Th4Co3Sb8 [P63] | ML-r2SCAN+rVV10 | Drude plasma frequency 2.66 eV
In5Ga2Co3Sn5Pt9 [Cmcm, #63] | ML-DFT (r2SCAN) | Drude plasma frequency 3.56 eV
La-Ta-Pd compound La2TaPd9 [P4/mmm, #123] | ML-DFT (r2SCAN) | Drude plasma frequency 3.24 eV
titanium tin phosphide Ti6Sn2P [P-62m, #189] | ML-DFT (r2SCAN) | Drude plasma frequency 2.02 eV